Machine-learning estimates, not calculations

| crystal | symmetry | system | theory | remark | result |
|---|---|---|---|---|---|
| theta-Al2O3 | - | C_O-F_O pair | ML-estimated HSE06 | shallow levels aren't counted | (5+/4+) defect level above the top of the valence band 0.87 eV |
| diamond cubic Si | Fd-3m | Pd on Si's site next to a vacancy of Si | ML-estimated HSE06 | shallow levels aren't counted | (−/2−) defect level above the top of the valence band 0.82 eV |
| HfZrO4 | Pc, no. 7 | W_Hf-N_i pair, chemically ordered alloy | ML-estimated HSE06 | shallow levels aren't counted | (3+/+) defect level above the top of the valence band 2.03 eV |
| monoclinic ZrO2 | P21/c | Mn on Zr's site next to Sc on Zr's site | ML-predicted HSE06 | shallow levels aren't counted | (2−/3−) defect level above the top of the valence band 3.1 eV |
| zinc-blende CdTe | F-43m | Cl on Te's site next to F on Te's site | ML-estimated HSE06 | shallow levels aren't counted | (2+/0) defect level above the top of the valence band 1.21 eV |
| monoclinic HfO2 | P21/c, no. 14 | V_Hf-Fe_i pair | ML-predicted HSE06 | shallow levels aren't counted | (0/−) defect level above the top of the valence band 2.09 eV |
| 4H-SiC | - | Be_Si-Cu_Si pair | ML-HSE06 | shallow levels aren't counted | (3−/4−) defect level above the top of the valence band 2.3 eV |
| C | Fd-3m | B on C's site next to interstitial Cr | ML-HSE06 | shallow levels aren't counted | (0/−) defect level above the top of the valence band 5.04 eV |
| diamond-cubic Ge | - | Au_Ge-P_Ge pair | surrogate HSE06 | shallow levels aren't counted | (0/−) defect level above the top of the valence band 0.44 eV |
| MgO | Fm-3m | Ge on Mg's site next to Y on Mg's site | ML-estimated HSE06 | shallow levels aren't counted | (3+/+) defect level above the top of the valence band 3.78 eV |
| bixbyite In2O3 | - | P_In-V_In pair | surrogate HSE06 | shallow levels aren't counted | (3+/2+) defect level above the top of the valence band 0.33 eV |
| wurtzite AlN | - | S_N-Y_Al pair | surrogate HSE06 | shallow levels aren't counted | (0/−) defect level above the top of the valence band 5.6 eV |
| zinc-blende GaAs | - | F_As-Mo_Ga pair | ML-estimated HSE06 | shallow levels aren't counted | (3+/2+) defect level above the top of the valence band 0.17 eV |
| hexagonal BN | - | N_B-Re_B pair | estimated HSE06 | shallow levels aren't counted | (2+/+) defect level above the top of the valence band 1.71 eV |
| wurtzite ZnO | P63mc | Li on Zn's site next to P on Zn's site | ML-HSE06 | shallow levels aren't counted | (2+/0) defect level above the top of the valence band 2.19 eV |
| quartz (SiO2) | P3221, no. 154 | As_Si-B_Si pair | ML-predicted HSE06 | shallow levels aren't counted | (0/2−) defect level above the top of the valence band 5.4 eV |
| alpha-SnO | P4/nmm, no. 129 | P_Sn-V_O pair | ML-estimated HSE06 | shallow levels aren't counted | (+/−) defect level above the top of the valence band 0.57 eV |
| β-Ga2O3 | C2/m, no. 12 | Mo_Ga-H_i pair | surrogate HSE06 | shallow levels aren't counted | (4+/3+) defect level above the top of the valence band 1.08 eV |
| zinc-blende ZnS | F-43m | Nb on Zn's site next to W on Zn's site | surrogate HSE06 | shallow levels aren't counted | (+/0) defect level above the top of the valence band 2.35 eV |
| zinc-blende GaP | F-43m | Te on P's site next to Zr on Ga's site | ML-estimated HSE06 | shallow levels aren't counted | (2+/+) defect level above the top of the valence band 1.26 eV |
| zinc-blende SiGe | - | complex formed by substitutional vanadium on the Ge site and a Ge vacancy, chemically ordered alloy | ML-predicted HSE06 | shallow levels aren't counted | (+/0) defect level above the top of the valence band 0.18 eV |
| rhombohedral LaAlO3 | R-3c, no. 167 | Cu_Al-Fe_i pair | estimated HSE06 | shallow levels aren't counted | (4+/3+) defect level above the top of the valence band 0.3 eV |
| β-Si3N4 | - | Be_Si-Mg_Si pair | estimated HSE06 | shallow levels aren't counted | (0/−) defect level above the top of the valence band 0.86 eV |
| HfSiO4 | I41/amd | Re on Si's site next to W on Hf's site | ML-predicted HSE06 | shallow levels aren't counted | (−/2−) defect level above the top of the valence band 5.75 eV |